Surrogate-model predictions:

crystal; symmetry; method; hole mass [m_e]
Cd₆PdO₈; No. 225; ML-DFT-r2SCAN; 1.27